# Properties predicted by machine learning for possibly hypothetical materials (not simulated directly)

compound	method	remark	result
a-Sc0.8Y0.2O1.5/GaAs gate stack	ML-r2SCAN with hybrid band edges	a learned potential made the glass; this method failed a lab check	conduction band offset (CBO, Sc0.8Y0.2O1.5 minus GaAs) 1.97 eV
amorphous P0.8La0.2O2.3 on monolayer WSe2	ML-r2SCAN with hybrid band edges	a learned potential made the glass; this method failed a lab check	conduction band offset (CBO, P0.8La0.2O2.3 minus WSe2) 2.54 eV
a-Hf0.9Zr0.1O2/1L-MoSe2 gate stack	ML-r2SCAN with hybrid band edges	a learned potential made the glass; this method failed a lab check	conduction band offset (CBO, Hf0.9Zr0.1O2 minus MoSe2) 1.85 eV
a-Ga0.7Hf0.3O1.65/Si3Ge gate stack	ML-r2SCAN with hybrid band edges	a learned potential made the glass; this method failed a lab check	conduction band offset (CBO, Ga0.7Hf0.3O1.65 minus Si3Ge) 0.38 eV
a-AlGaO3/SiGe gate stack	ML-r2SCAN with hybrid band edges	a learned potential made the glass; this method failed a lab check	conduction band offset (CBO, AlGaO3 minus SiGe) 0.64 eV
a-Al0.5Sc0.5O0.33N0.78/4H-SiC gate stack	ML-r2SCAN with hybrid band edges	a learned potential made the glass; this method failed a lab check	conduction band offset (CBO, Al0.5Sc0.5O0.33N0.78 minus 4H-SiC) 0.15 eV
a-Nb0.7Sn0.3O2.35/4H-SiC gate stack	ML-r2SCAN with hybrid band edges	a learned potential made the glass; this method failed a lab check	conduction band offset (CBO, Nb0.7Sn0.3O2.35 minus 4H-SiC) -0.20 eV
a-Al0.8La0.2O1.5/InAs gate stack	ML-r2SCAN with hybrid band edges	a learned potential made the glass; this method failed a lab check	conduction band offset (CBO, Al0.8La0.2O1.5 minus InAs) 3.67 eV
a-Ta0.6Ge0.4O2.3/InGaAs2 gate stack	ML-r2SCAN with hybrid band edges	a learned potential made the glass; this method failed a lab check	conduction band offset (CBO, Ta0.6Ge0.4O2.3 minus InGaAs2) 2.25 eV
a-N0.6La0.4O2.1/SiGe3 gate stack	ML-r2SCAN with hybrid band edges	a learned potential made the glass; this method failed a lab check	conduction band offset (CBO, N0.6La0.4O2.1 minus SiGe3) 2.12 eV
a-Y0.7Al0.3O1.09N0.27/1L-WS2 gate stack	ML-r2SCAN with hybrid band edges	a learned potential made the glass; this method failed a lab check	conduction band offset (CBO, Y0.7Al0.3O1.09N0.27 minus WS2) 2.74 eV
a-Al0.8Ta0.2O1.7/GaN gate stack	ML-r2SCAN with hybrid band edges	a learned potential made the glass; this method failed a lab check	conduction band offset (CBO, Al0.8Ta0.2O1.7 minus GaN) 2.39 eV
a-SrSiO3/AlGaAs2 gate stack	ML-r2SCAN with hybrid band edges	a learned potential made the glass; this method failed a lab check	conduction band offset (CBO, SrSiO3 minus AlGaAs2) 1.67 eV
a-Be0.9Zr0.1O1.1/1L-MoTe2 gate stack	ML-r2SCAN with hybrid band edges	a learned potential made the glass; this method failed a lab check	conduction band offset (CBO, Be0.9Zr0.1O1.1 minus MoTe2) 2.91 eV
a-Ba0.8Ge0.2O1.2/1L-WSe2 gate stack	ML-r2SCAN with hybrid band edges	a learned potential made the glass; this method failed a lab check	conduction band offset (CBO, Ba0.8Ge0.2O1.2 minus WSe2) 2.55 eV
a-Zr0.8Y0.2O1.38N0.35/GaN gate stack	ML-r2SCAN with hybrid band edges	a learned potential made the glass; this method failed a lab check	conduction band offset (CBO, Zr0.8Y0.2O1.38N0.35 minus GaN) 0.93 eV
a-Dy0.7Zr0.3O1.41N0.16/1L-WS2 gate stack	ML-r2SCAN with hybrid band edges	a learned potential made the glass; this method failed a lab check; 4f levels left out	conduction band offset (CBO, Dy0.7Zr0.3O1.41N0.16 minus WS2) 2.76 eV
amorphous Si2Nb2O9 on monolayer WSe2	ML-r2SCAN with hybrid band edges	a learned potential made the glass; this method failed a lab check	conduction band offset (CBO, Si2Nb2O9 minus WSe2) -0.06 eV
a-Lu0.9Sc0.1O1.5/GaN gate stack	ML-r2SCAN with hybrid band edges	a learned potential made the glass; this method failed a lab check	conduction band offset (CBO, Lu0.9Sc0.1O1.5 minus GaN) 1.35 eV
a-Sc0.9Al0.1O1.5/1L-MoS2 gate stack	ML-r2SCAN with hybrid band edges	a learned potential made the glass; this method failed a lab check	conduction band offset (CBO, Sc0.9Al0.1O1.5 minus MoS2) 2.81 eV
a-Zr0.6La0.4O1.8/InP gate stack	ML-r2SCAN with hybrid band edges	a learned potential made the glass; this method failed a lab check	conduction band offset (CBO, Zr0.6La0.4O1.8 minus InP) 2.40 eV
a-PGaO4/InGaAs2 gate stack	ML-r2SCAN with hybrid band edges	a learned potential made the glass; this method failed a lab check	conduction band offset (CBO, PGaO4 minus InGaAs2) 3.15 eV
a-In0.9Ba0.1O1.05N0.26/GaN gate stack	ML-r2SCAN with hybrid band edges	a learned potential made the glass; this method failed a lab check	conduction band offset (CBO, In0.9Ba0.1O1.05N0.26 minus GaN) -1.34 eV
a-Ti0.8Si0.2O1.71N0.19/InP gate stack	ML-r2SCAN with hybrid band edges	a learned potential made the glass; this method failed a lab check	conduction band offset (CBO, Ti0.8Si0.2O1.71N0.19 minus InP) 1.42 eV